Task: estimate the ML-RPBE result for the (110) surface of SrPt4Bi12 (Im-3).
Answer: ΔE_COOH* (RPBE) -0.4 eV

Q: What does ML-r2SCAN+rVV10 give for amorphous Ge29Sn11Se60 (remark: a learned potential made the glass)?
A: The Young's modulus is 21 GPa.